# Machine-learning estimates for materials that may not exist

We ran ML-r²SCAN on rhombohedral HfCu8In3 [R3m, no. 160] and found that its reflectance (633 nm) is 71 %.